{"compound": "Ag2MnSnS4", "space_group": "#31", "method": "ML-r2SCAN and r2SCAN+rVV10", "ε_s": 9.0}
{"compound": "Tl2Te3 (dithallium tritelluride)", "space_group": "#36", "method": "ML-r2SCAN and r2SCAN+rVV10", "ε_s": 40.8}
{"compound": "Sr23NiNb4O32", "space_group": "P1", "method": "ML-r2SCAN and HSE06", "ε_s": 17.2}
{"compound": "In2ThO5", "space_group": "#63", "method": "ML-PBE0", "ε_s": 13.7}
{"compound": "BaZr2ZnO6", "space_group": "Cm", "method": "ML-PBE0", "ε_s": 24.3}
{"compound": "SrNbO3", "space_group": "#148", "method": "ML-hybrid DFT (HSE06)", "ε_s": 19.3}
{"compound": "C14H16N2O6S2", "space_group": "P21/c", "method": "ML-DFT (r2SCAN)", "ε_s": 4.22}
{"compound": "Ba3Sc2O5S", "space_group": "#123", "method": "ML-DFT (r2SCAN)", "ε_s": 24.9}